Values estimated by a neural network for materials that may not exist (not simulated directly)

cadmium selenide (CdSe) (P6_3mc, #186), point defect Vac(Cd) by ML-HSE06 (remark: further charges may be stable) → transition level above valence band (0/-1) 0.71 eV
Sr2LuNbO6 (R3, #146), point defect Zn(Nb) by ML-HSE06 (remark: further charges may be stable) → transition level above valence band (0/-1) 0.91 eV
Cd4SnGeS8 (C2/c, #15), point defect Vac(Cd) by ML-r2SCAN with HSE06 band edges (remark: further charges may be stable) → transition level above valence band (0/-1) 0.93 eV
Al2As3P3O18 (Fdd2, #43), point defect Vac(O) by ML-DD-RSH-CAM (remark: further charges may be stable) → transition level above valence band (0/-1) 7.30 eV